Learned estimates of DFT results for materials that may not exist (not first-principles results)

| crystal | symmetry | functional | compression modulus [GPa] |
|---|---|---|---|
| triclinic Na2La3Mn3TlTe9 | P1 | ML-r2SCAN | 28 |
| orthorhombic GePd4Al | Cmmm | ML-r2SCAN | 170 |
| tetragonal ZrTi2O6 | P42/mnm | ML-r2SCAN+rVV10 | 227 |
| orthorhombic RbK2AgO2 | Pnnm | ML-r2SCAN | 31 |
| orthorhombic Ba4Ag2N | Pmmn | ML-r2SCAN | 21 |
| tetragonal LaSr4Hf5 | P4/mmm | ML-r2SCAN | 32 |
| SrCd2V2O8 | P21 | ML-r2SCAN+U | 74 |
| cubic Mn2Zr3O8 | P4332 | ML-r2SCAN+U | 116 |